monoclinic Hg2PbBr8 (space group C2/m, no. 12) was studied in ML-r2SCAN, where its conduction-band effective mass equals 0.65 mₑ.